Estimated by a model fitted to DFT

At the surrogate HSE06 level, the N(i)–Na(i) complex in baddeleyite-type HfO2 (remark: shallow levels aren't counted) shows a transition level above valence band (0/-2) of 3.47 eV.